{"compound": "MnFeGa2O6", "space_group": "P-6m2", "method": "ML-r²SCAN+U", "G [GPa]": 81}
{"compound": "monolayer GeSe on W(110)", "method": "ML-r²SCAN+rVV10 with HSE06 band edges", "remark": "this method failed a lab check", "n-type barrier height [eV]": 0.96}
{"compound": "CaMg7Si4", "space_group": "P-43m", "method": "ML-r2SCAN meta-GGA", "compression modulus [GPa]": 56}
{"compound": "LaCu2Ga3", "space_group": "Cmcm", "method": "ML-r2SCAN meta-GGA", "unscreened plasma frequency [eV]": 3.13}
{"compound": "amorphous Ge0.3As0.48Se0.22", "method": "ML-r2SCAN meta-GGA", "remark": "a learned potential made the glass", "static k value": 17.1}
{"compound": "amorphous Ta0.52Zr0.4Ge0.08O2.26", "method": "ML-r²SCAN+rVV10", "remark": "a learned potential made the glass", "ρ [g/cm³]": 6.66}
{"compound": "Ca3Ga gate electrode on Al2O3", "method": "ML-r2SCAN meta-GGA", "remark": "a learned potential made the glass; this method failed a lab check", "eWF [eV]": 3.24}
{"compound": "Cd3In2Te6 (30-1) surface", "space_group": "C2", "method": "ML-r2SCAN meta-GGA", "IP [eV]": 5.49}
{"compound": "amorphous SiO2/HfO2 interface with 3.6×10¹⁴ niobium atoms per cm² added as an oxide layer", "method": "ML-r2SCAN meta-GGA", "remark": "a learned potential made the glass; this method failed a lab check; the HfO2 is largely crystalline", "ΔVth [V]": -0.238}
{"compound": "LiNi3Ga4", "space_group": "R-3m", "method": "ML-r2SCAN meta-GGA", "compression modulus [GPa]": 130}
{"compound": "GeO2", "space_group": "Ibam", "system": "(100) surface, from the bulk band edges", "method": "ML-HSE06 hybrid DFT", "IP [eV]": 10.16}
{"compound": "Nd4GeO8", "space_group": "Pnma", "method": "ML-r2SCAN meta-GGA", "formation energy [eV per atom]": -3.29}
{"compound": "ScMnFeAl (110) surface", "space_group": "F-43m", "method": "ML-r2SCAN meta-GGA", "work function φ [eV]": 3.84}
{"compound": "amorphous Al67Si18Y8Ge7 oxide", "method": "ML-r²SCAN+rVV10", "remark": "a learned potential made the glass", "ρ [g/cm³]": 3.33}
{"compound": "monolayer SnS on Cu3Au(111)", "method": "ML-r²SCAN+rVV10", "unrelaxed work of adhesion [J m-2]": 0.95}
{"compound": "a-SiO2/(Th,Ba)Ox/a-HfO2 (Th:Ba = 75:25 in the interlayer)", "method": "ML-r2SCAN meta-GGA", "remark": "a learned potential made the glass; this method failed a lab check; the HfO2 is largely crystalline", "ΔVth [V]": -0.715}
{"compound": "film of Sc5Si3 on Si(110), with interfacial Hf", "method": "ML-r²SCAN with HSE06 band edges", "remark": "this method failed a lab check", "n-type barrier height [eV]": 0.22}
{"compound": "SnGe2O6", "space_group": "P42/mnm", "system": "at 300 K", "method": "ML-r²SCAN+U", "isotopically pure lattice thermal conductivity [W/m-K]": 23.7}
{"compound": "NaIrSn2 (001) surface", "space_group": "Cmcm", "method": "ML-r2SCAN meta-GGA", "surface energy σ [J m-2]": 0.77}
{"compound": "RbBeScS3 (111) surface", "space_group": "Cmcm", "method": "an ML model of the study of adsorption in HSE06+D4 (starting from r²SCAN's structures)", "ΔE_ads of S (HSE06-D4) [eV]": 0.26}
{"compound": "P63/mmc Sc2O2S(0001)/Aea2 Si2CN4(100) interface", "method": "ML-r²SCAN+rVV10", "remark": "this method failed a lab check", "interfacial work of separation [J m-2]": 1.39}
{"compound": "Ga7AlAs8", "space_group": "F-43m", "system": "Mg on Al's site", "method": "an ML model of the study of a defect (r²SCAN, against HSE06's band edges)", "remark": "further charges may be stable", "E_form (mid-gap Fermi level, growth conditions favoring the defect) [eV]": 0.34}
{"compound": "InGaSiGe2Te (001) surface", "space_group": "Pmma", "method": "ML-r²SCAN+rVV10", "surface energy σ [J m-2]": 0.56}
{"compound": "InxGa1−xSb (x = 0.25)–In0.375Al0.375Ga0.25As0.5Sb0.5 heterointerface, coherently strained to (001)-oriented In0.25Al0.75Sb", "method": "ML-HSE06+SOC", "remark": "this method failed a lab check", "CBM of In0.375Al0.375Ga0.25As0.5Sb0.5 relative to In0.25Ga0.75Sb [eV]": 0.00}
{"compound": "lanthanum orthoantimonate", "space_group": "C2/c", "method": "an ML model of a calculation of effective masses (r²SCAN on HSE06's structure, without spin-orbit coupling)", "average hole effective mass [mₑ]": 3.3}
{"compound": "LiNiTi(PO4)2 (10-1) surface", "space_group": "P21/m", "system": "from the bulk band edges", "method": "ML-r²SCAN+U", "IP [eV]": 5.08}
{"compound": "film of Y5Ge3 on InAs(110)", "method": "ML-r²SCAN with HSE06 band edges", "remark": "this method failed a lab check", "n-type barrier height [eV]": -0.53}
{"compound": "monolayer HfSe2 on Ti(0001)", "method": "ML-r²SCAN+rVV10 with HSE06 band edges", "remark": "this method failed a lab check", "n-type barrier height [eV]": 0.32}
{"compound": "Rb4PbSnGe2", "space_group": "I-4", "method": "ML-HSE06 hybrid DFT", "predicted bandgap energy [eV]": 1.21}
{"compound": "Ac2HPO2", "space_group": "Imm2", "method": "ML-r2SCAN meta-GGA", "G [GPa]": 35.3}
{"compound": "TlSbS2", "space_group": "C2/c", "system": "(101) surface", "method": "ML-r²SCAN+rVV10", "IP [eV]": 4.87}
{"compound": "AgSbSe", "space_group": "Pnma", "system": "Cu(i) center", "method": "an ML model of the study of a defect (r²SCAN+rVV10, against HSE06's band edges)", "remark": "further charges may be stable", "E_form (mid-gap Fermi level, growth conditions favoring the defect) [eV]": 0.93}